formula; space group; case; method; formation energy [eV]
GaPO4; P2/c; neutral O vacancy, O-rich; ML-r²SCAN; 4.06